Estimated by a model fitted to DFT

## alpha-Al$_2$O$_3$ [R$\bar{3}$c, No. 167], complex formed by tin replacing aluminum and bromine replacing oxygen
surrogate HSE06 hybrid DFT results
pairing energy for (Br$_\text{O}$–Sn$_\text{Al}$)$^{-2}$ from Br$_\text{O}^{-1}$ + Sn$_\text{Al}^{-1}$ (positive = bound): 0.89 eV

## tetragonal ZrO$_2$ [P4$_2$/nmc, No. 137], S$_\text{i}$ diffusion, q=-2
surrogate HSE06 hybrid DFT results
migration barrier: 1.22 eV